Estimates, from a fitted model

Bear in mind that MnScB4 has an ML-estimated hardness of 22.4 gigapascals.
Bear in mind that TiN0.9408Sn0.0392 has an ML-estimated hardness of 21.7 gigapascals.
Bear in mind that B3Ir7 has an ML-estimated hardness of 21.2 gigapascals.